Rough figures, taken from calculations and perturbed at random.

The predicted Qd for Ag migration by the vacancy mechanism in Rh (Fm-3m, fcc, on Rh's site, paired with a vacancy of Rh), using approximate DFT (r2SCAN), is about 3.61 eV.
The entry for a complex of Y replacing Hf and N replacing O in zircon-type hafnium orthosilicate (remark: the host may rearrange around N_O–Y_Hf(+1)) records the approximate DFT (r2SCAN) metastable charge-state transition level (2+/+) referenced to the VBM as about -0.2 eV.
Property: energy of segregation to the interface from within InP; system: S in place of As or P at the interface of In0.5Al0.5As on InP(001) (1.43×10¹⁴ per cm²); approximate DFT (r2SCAN) value: about 0.05 eV.
Based on approximate DFT (r2SCAN), the E_bind (energy released on pairing) for (Al_Si–Ge_Si)′ from Al_Si′ + Ge_Si× for a complex of Ge replacing Si and Al replacing Si in 4H-silicon carbide is estimated at about 0.1 eV.
In the approximate HSE06 + SOC description of the In₀.₅₆₂₅Al₀.₄₃₇₅As₀.₄₃₇₅P₀.₅₆₂₅/InAlP (In fraction 0.625) heterojunction (substrate: GaAs(001)), the valence band offset (In₀.₅₆₂₅Al₀.₄₃₇₅As₀.₄₃₇₅P₀.₅₆₂₅ relative to In₀.₆₂₅Al₀.₃₇₅P) is 0.3 eV.
If approximate hybrid DFT (HSE06) is used for Ca on Hf's site next to In on Hf's site in monoclinic HfO2 (P21/c) (remark: the host may rearrange around Ca_Hf–In_Hf(-1)), the resulting metastable charge-state transition level (-/2-) referenced to the VBM is 2.1 eV.
For reference, the approximate r2SCAN with HSE06 band edges n-type Schottky barrier for Lu₅Si₃ in contact with silicon(001), with segregated Al (remark: this method failed its lab check) is 0.22 eV.
The table lists the approximate dielectric-dependent hybrid + SOC valence band offset (β-Al₀.₂₅In₀.₂₅Ga₁.₅O₃ relative to β-Al₀.₅In₀.₅GaO₃) for the β-Al₀.₂₅In₀.₂₅Ga₁.₅O₃/β-Al₀.₅In₀.₅GaO₃ heterojunction (substrate: β-Ga₂O₃(010)) (remark: this method failed a lab check: barrier for holes) as about -0.20 eV.
Modelling P41212 TeO2(110) on P-3m1 La2O3(0001) with approximate r2SCAN+rVV10, one finds that the work of separation W_sep is 0.30 J/m2.
As for a complex of a Cu vacancy and Cl replacing O in cuprite copper(I) oxide, the charge-state transition level (0/-) referenced to the VBM with approximate hybrid DFT (HSE06) comes out at about 2.1 eV.
We consider the C2/m tantalum diarsenide (201̄)/I4/mmm tungsten disilicide (001) interface, for which the approximate r2SCAN+rVV10 work of separation W_sep is about 2.20 J/m2.
Applied to P_Si at the a-Ti₀.₅₀Si₀.₅₀/Si contact (plane 4, site 7, 4 Si neighbours, wide sample 5), approximate r2SCAN (VASP, unrelaxed, k points: 3) gives the segregation energy with respect to a bulk site as -0.47 eV.
Going by approximate r2SCAN+rVV10, the unrelaxed work of separation W_sep for single-layer molybdenum ditelluride contacted by iridium(100) should be about 1.59 J/m2.
Checked the approximate hybrid DFT (HSE06) energy of segregation to the interface from within GaAs for Bi replacing As at the interface between Al₀.₅Ga₀.₅As and the GaAs(001) substrate (1.56×10¹⁴ per cm²) and got -0.01 eV.
